compound  space group  theory  Eg (r2SCAN+SOC) [eV]
SbP3Se6  P21/m, No. 11  ML-r2SCAN+SOC  0.7